Estimates, from a fitted model

Columns: ML-estimated bandgap [electronvolts]; ML-estimated melting point [K]; ML-estimated static dielectric constant
H2Ir0.03Pt0.97O3 | 2.04 827 8.1
GdAg$_{3}$Te$_{3}$ | 0.68 1202 17.3
LuP2BiO8 | 4.41 1514 16.5
ScTl$_{0.06}$Ag$_{0.94}$P$_{2}$Se$_{6}$ | 1.59 1051 11.6
NaCl$_{0.94}$F$_{0.06}$ | 8.36 1022 5.8
KMn$_{2}$Se$_{2}$ | 2.05 1404 10.3
BaScTi4N7 | 1.68 2128 40.1
SnP$_{2}$ | 0.88 930 22.7
Rb3Nb2P0.8As0.2O11 | 3.52 1231 12.3
Ba$_{0.27}$Rb$_{0.73}$Fe$_{2}$Se$_{3}$ | 0.59 1169 12.3
Na$_{4}$ZnAs$_{2}$ | 1.38 1034 9.9
TlPO$_{3}$ (thallium(I) metaphosphate) | 4.83 763 13.2
Ba$_{4}$NaAuO$_{6}$ | 2.45 1683 15.5
BaNaBiSe$_{3}$ | 1.12 1141 28.2
Fe2BV3O12 | 2.17 1287 11.6
CuMgH$_{3}$BrO$_{3}$ | 2.93 867 6.2
Ru$_{0.88}$Ti$_{1.12}$O$_{4}$ (#60) | 0.78 1655 44.0
GaBi$_{4}$Br$_{4}$ (#173) | 1.00 581 18.8
Eu2HgGe2S6O | 2.17 1221 11.4
Ba5Ti4O13 | 3.38 1814 85
K$_{2}$CdS$_{2}$O$_{6}$ (#166) | 5.35 1006 7.8
ZnIn$_{4}$Sb$_{4}$S | 0.45 960 15.9
Te$_{0.39}$PbSe$_{0.61}$ | 0.24 1235 323
Si(SrS$_{2}$)$_{2}$ | 3.87 1597 11.1